Approximate values from a learned model

Nb₅SbW₆S₁₆ (R3̄)
functional: ML-r²SCAN
total magnetic moment per atom: 0.000 μB per atom